Q: What does ML-r2SCAN+U give for KSrIrWO6 (space group F-43m, No. 216) (remark: without LO-TO splitting)?
A: The highest zone-center phonon is 863 cm⁻¹.

Q: What does ML-r2SCAN meta-GGA give for Gd2SiO4Se (space group Pbcm, No. 57) (remark: without LO-TO splitting)?
A: The highest zone-center phonon is 991 cm⁻¹.